Output of a DFT surrogate

ML-r2SCAN+rVV10 gives CdGa2SiN4 in Pmn21 a predicted least direct gap slope with log volume of -6.89 eV. ML-r2SCAN predicts that K2NaSr3S3F3 in P4/nmm has a predicted least direct gap slope with log volume of -2.26 eV. ML-r2SCAN+U gives YAgZr2O6 in R3 a predicted least direct gap slope with log volume of 0.10 eV. ML-r2SCAN+U predicts that Ca2CrSbO6 in C2/m has a predicted least direct gap slope with log volume of -4.17 eV. ML-r2SCAN gives MgBeCd2Te4 in Pmc21 a predicted least direct gap slope with log volume of -3.77 eV. ML-r2SCAN+rVV10 gives Ge2SiAs3 in C2/m a predicted least direct gap slope with log volume of 3.54 eV. ML-r2SCAN+rVV10 gives Al7InGa8As16 in Pmc21 a predicted least direct gap slope with log volume of -6.46 eV. ML-r2SCAN predicts that YScIn2Te2SeS in P-1 has a predicted least direct gap slope with log volume of 3.83 eV. ML-r2SCAN+U gives KBa2Cr2F11 in I4/mmm a predicted least direct gap slope with log volume of -0.94 eV. ML-r2SCAN+rVV10 gives C8H7EuO9S in P-1 a predicted least direct gap slope with log volume of -1.16 eV. ML-r2SCAN predicts that Sr2GaCo3AsO10 in P1 has a predicted least direct gap slope with log volume of 1.39 eV. ML-r2SCAN gives Sm2As4O9 in P-1 (remark: 4f levels left out) a predicted least direct gap slope with log volume of 1.15 eV. ML-r2SCAN+U predicts that Ni4RuGeO8 in F-43m has a predicted least direct gap slope with log volume of 0.26 eV. ML-r2SCAN+rVV10 gives PbSe2O5 in C2/c a predicted least direct gap slope with log volume of 0.49 eV. ML-r2SCAN gives thortveitite-type Mn2As2O7 a predicted least direct gap slope with log volume of 0.43 eV. ML-r2SCAN gives Cu2(OH)3Cl in C2/m a predicted least direct gap slope with log volume of 0.14 eV.